Estimates, from a fitted model

# ML-estimated lattice constant a [Å]; ML-estimated thermal conductivity [W/(m K)]
Al16Mg6Ge7 [Fm-3m]: 6.74 19
Ir2CdSe4 [Fd-3m]: 11.00 3.9
Mn4Co3Si3SO12 [P-43n]: 8.53 2.7
Cu0.54Ag0.46I [F-43m]: 6.029 0.50
FeCrZnS4 [Fd-3m]: 10.66 2.5
CeGa5.2Cu6.8 [I4/mmm]: 7.28 26
EuLi1.95K0.05GeS4 [I-42m]: 6.58 1.9
Ca4ZrP2 [P42/mnm]: 8.46 2.0
ZnSm2S4 [Fd-3m]: 11.14 2.1
Eu0.8Ho0.2F2.3 [Fm-3m]: 7.18 2.0
TlSbO2 [P41]: 7.10 1.7
potassium hexachlorotungstate(IV) [Fm-3m]: 10.04 1.2
Zr0.98Hf0.02S0.26Se1.74 [P-3m1]: 3.941 3.9
Ni6ZnP4 [P-6m2]: 7.85 14
CrBr4 [Pa-3]: 8.28 1.1
Fe2LaSbO6 [R3]: 5.530 3.1